potassium aluminum tin phosphide (KAl3SnP4) in C2/m by ML-HSE => estimated Eg^dir (with SOC) 1.67 eV
Ca-Mg-Ag compound CaMgAg3 in Cmcm by ML-r²SCAN => reflectance at a wavelength of 650 nm 83.7 %
lead zinc manganese fluoride (PbZn2MnF8) in I-4 by ML-r²SCAN+U => A^U 1.76
K3TlP2O8 in P-3m1 by ML-r²SCAN shifted to the HSE06 gap => Δn(λ → ∞) 0.029